Machine-learning estimates, not calculations

ML-predicted r²SCAN+rVV10 gives tetragonal Ta2B (101)/rhombohedral As (0001) an interfacial work of separation of 2.71 J m⁻².

ML-predicted r²SCAN+rVV10 predicts that tetragonal CuGaSe2 (101)/monoclinic YTaO4 (010) has an interfacial work of separation of 0.42 J m⁻².

ML-predicted r²SCAN+rVV10 predicts that orthorhombic Hf3AlN (021)/tetragonal AgAlS2 (101) (remark: this method failed a lab check: work of separation) has an interfacial work of separation of 2.41 J m⁻².

ML-predicted r²SCAN+rVV10 predicts that face-centered cubic Pt (111)/cubic Cs2SnCl6 (110) (remark: this method failed a lab check: work of separation) has an interfacial work of separation of 0.48 J m⁻².

ML-predicted r²SCAN+rVV10 predicts that P63/m Ti3Se4(11-20) on Pm-3n Mo3Ge(100) has an interfacial work of separation of 1.95 J m⁻².

ML-predicted r²SCAN+rVV10 gives rhombohedral Pd20Te7 (01-12)/PbFCl-type LaSF (101) (remark: this method failed a lab check: work of separation) an interfacial work of separation of 1.07 J m⁻².

ML-predicted r²SCAN+rVV10 predicts that monoclinic YNbO4 (22-1)/α-CaF2 (111) has an interfacial work of separation of 1.18 J m⁻².

ML-predicted r²SCAN+rVV10 gives hexagonal CdSe (10-10)/rhombohedral KLaTe2 (10-11) an interfacial work of separation of 0.38 J m⁻².

ML-predicted r²SCAN+rVV10 gives cubic HfN (100)/tetragonal Zr3GeO8 (001) (remark: this method failed a lab check: work of separation) an interfacial work of separation of 2.57 J m⁻².

ML-predicted r²SCAN+rVV10 gives Pm-3m K3OI(100) on I41/amd TiO2(112) an interfacial work of separation of 0.82 J m⁻².

ML-predicted r²SCAN+rVV10 gives P41212 TeO2(101) on R-3m AgScO2(01-12) an interfacial work of separation of 0.65 J m⁻².

ML-predicted r²SCAN+rVV10 predicts that rhombohedral RbHoSe2 (0001)/SnSe (100) (Pnma) has an interfacial work of separation of 0.24 J m⁻².

ML-predicted r²SCAN+rVV10 gives P4/mmm TiAlN2(110) [rock salt (100)] on Fm-3m Ag(100) an interfacial work of separation of 1.37 J m⁻².

ML-predicted r²SCAN+rVV10 gives α-GaGeTe (0001)/orthorhombic Ag2BaSnS4 (010) an interfacial work of separation of 0.27 J m⁻².

ML-predicted r²SCAN+rVV10 gives orthorhombic CaTi2O4 (001)/tetragonal InPS4 (100) (remark: this method failed a lab check: work of separation) an interfacial work of separation of 1.86 J m⁻².

ML-predicted r²SCAN+rVV10 gives Fdd2 Y3Ge5(010) on R-3c Ga2O3(01-12) (remark: this method failed a lab check: work of separation) an interfacial work of separation of 1.68 J m⁻².

ML-predicted r²SCAN+rVV10 predicts that 1T-PtTe2 (0001)/hexagonal V2AlC (0001) has an interfacial work of separation of 2.37 J m⁻².

ML-predicted r²SCAN+rVV10 predicts that the interface between Na (110) and rock salt-structured LiF (110) (remark: this method failed a lab check: a work of adhesion's change between two substrates) has an interfacial work of separation of 0.37 J m⁻².

ML-predicted r²SCAN+rVV10 predicts that Fm-3m LiCl(100) on P21 HfZrO4(001) [ferroelectric hafnia (100)] has an interfacial work of separation of 1.1 J m⁻².

ML-predicted r²SCAN+rVV10 gives P63/mmc Ho(10-11) on Pm-3m Sc3InN(100) an interfacial work of separation of 2.25 J m⁻².

ML-predicted r²SCAN+rVV10 predicts that Pu2C3-type Y2C3 (100)/tetragonal Pt2Si (112) has an interfacial work of separation of 2.62 J m⁻².

ML-predicted r²SCAN+rVV10 gives P63mc Ru7B3(0001) on Pm-3n Nb3Au(111) an interfacial work of separation of 5.93 J m⁻².

ML-predicted r²SCAN+rVV10 gives P42/mnm Bi2MgO6(100) on I23 Bi12GeO20(100) an interfacial work of separation of 1.24 J m⁻².

ML-predicted r²SCAN+rVV10 gives orthorhombic CuTe (001)/rhombohedral YOF (0001) (remark: this method failed a lab check: work of separation) an interfacial work of separation of 0.29 J m⁻².